ML estimates for known or invented materials (not simulated directly):

Compound & Space group & Functional & Shear modulus [GPa] \\
\hline
tetragonal V$_2$Co$_4$CuGe & P4/mmm, no. 123 & ML-r2SCAN meta-GGA & 100 \\
tetragonal Ba$_4$Ca$_2$Co$_3$N$_3$ & P4/mmm, no. 123 & ML-r²SCAN+rVV10 & 23 \\
orthorhombic NaGdCr$_4$S$_8$ & Pmn2$_1$, no. 31 & ML-r2SCAN meta-GGA & 40 \\
orthorhombic Na$_2$LiInP$_2$ & Ibam, no. 72 & ML-r2SCAN meta-GGA & 23 \\
tetragonal Sc$_{10}$Se$_{19}$ & P4$_2$/n, no. 86 & ML-r2SCAN meta-GGA & 40 \\
orthorhombic VMoNiIr & Pmmm, no. 47 & ML-r2SCAN meta-GGA & 134 \\
tetragonal BaTiPd$_2$Bi$_2$ & I$\bar{4}$2d, no. 122 & ML-r2SCAN meta-GGA & 27 \\
monoclinic Ba$_3$Sr$_6$Mg$_2$Cu$_2$Pd$_{18}$ & Pm, no. 6 & ML-r2SCAN meta-GGA & 26 \\